K2ZnGeSe4 in Pnma by ML-DFT-r2SCAN -> density ρ 3.88 g/cc
Ba2Ag13Ge4Te6 in P-1 by ML-r2SCAN+rVV10 -> cohesive energy E_c 3.36 eV atom⁻¹